ML-PBEsol predicts that ScV3 (space group Fm-3m) has a resistivity at 300 K of 99 μΩ cm. ML-r2SCAN gives Ta5Nb5Si3Sn3 (space group Fmm2) a resistivity at 300 K of 76 μΩ cm.